Learned estimates of DFT results.

Formula & Space group & Method & Remark & Result \\
\hline
Ba2NbInNi2O7 & P21/c, monoclinic & ML-r²SCAN+U & - & hole mass 2.84 m_e \\
Pr2Si2S7 & P-1, triclinic & ML-HSE06 & 4f levels left out & predicted band gap 3.29 eV \\